Crystal; Symmetry; System; Theory; Remark; Result
Y₂Pd₄Pt₂Si; #166; -; ML-DFT-r2SCAN; -; E_f -0.96 eV atom⁻¹
Al0.125Ga0.875As/Al0.4375Ga0.5625As0.75Sb0.25 on GaAs0.875Sb0.125(001); -; -; ML-HSE06+SOC; this method failed a lab check; VBM of Al₀.₁₂₅Ga₀.₈₇₅As relative to Al₀.₄₃₇₅Ga₀.₅₆₂₅As₀.₇₅Sb₀.₂₅ -0.16 eV
Sr₃Al₂Cr₈H₂₄Ru₃; #2; -; ML-DFT-r2SCAN; -; G-modulus 46.5 GPa
amorphous As50Al50 oxide; -; -; ML-r²SCAN+rVV10; a learned potential made the glass; modulus of elasticity 82 GPa
CdSn₉Te₁₈; #229; -; ML-r²SCAN+rVV10; -; G-modulus 14.8 GPa
Cs₂S₂; #194; (101̄0)-oriented surface; ML-r²SCAN+rVV10; -; ionisation energy 2.84 eV
InₓAl₁₋ₓAs (x = 0.625)/MgSe heterostructure grown on InP(001); -; -; ML-HSE06+SOC; this method failed a lab check; VBM of In₀.₆₂₅Al₀.₃₇₅As relative to MgSe 1.74 eV
Ti₂₀Al₅Te₄P₅N₆; #99; -; ML-DFT-r2SCAN; -; G-modulus 64 GPa
bilayer Zr2SbS2; -; -; ML-r²SCAN+rVV10; this method failed a lab check; W_sep 0.375 J/m^2
GaAs₁₋ₓSbₓ (x = 0.125)/In₀.₃₁₂₅Al₀.₅₆₂₅Ga₀.₁₂₅P heterostructure grown on GaAs(110); -; -; ML-HSE06+SOC; this method failed a lab check; CBM of In₀.₃₁₂₅Al₀.₅₆₂₅Ga₀.₁₂₅P relative to GaAs₀.₈₇₅Sb₀.₁₂₅ 0.12 eV
Cu₂CdSiS₄; #31; (120)-oriented surface; ML-r²SCAN+rVV10; -; E_surf 0.47 J/m^2
Sr2Mg2ZrCu2RuS8; Fddd; -; ML-DFT-r2SCAN; -; electron effective mass 1.12 mₑ
MgGeIn2As4; I-4; C on As's site; ML-r²SCAN+rVV10 with HSE06 band edges; further charges may be stable; acceptor ionization energy (1−/0) 0.01 eV
Sr₂NiSiN; #123; -; ML-DFT-r2SCAN; -; G-modulus 39.7 GPa
Ba₄Zn₃Ge₇Bi₂Sb₆; #122; vacancy on the Zn sublattice; ML-r²SCAN+rVV10 with HSE06 band edges; further charges may be stable; acceptor ionization energy (1−/0) 0.01 eV
glassy silicon titanium oxynitride (Ti/(Si+Ti) = 0.12, N/(N+O) = 0.12); -; -; an ML model of a learned potential; -; dens. 2.40 g/cc